Estimates, from a fitted model

For each compound: ML-estimated thermal conductivity [W/(m K)]; ML-estimated formation enthalpy [eV/atom]; ML-estimated highest phonon frequency [cm⁻¹]; ML-estimated Debye θ [K]
Li0.8Tl0.2BiSe2, 0.55, -0.64, 246, 185
VAu3Se0.48O3.52, 1.1, -0.87, 777, 189